Machine-learning estimates, not calculations

With ML-HSE06, we obtain for a La_Hf substitution paired with Re at a Hf site in monoclinic HfO2 [P21/c] (remark: shallow levels aren't counted) a 0/-1 level, VBM-referenced of 3.92 eV.